crystal, space group, case, functional, E_sol relative to the pure solute element [eV]
cubic titanium, "Im-3m, No. 229", isolated Pt impurity, ML-r²SCAN, -2.36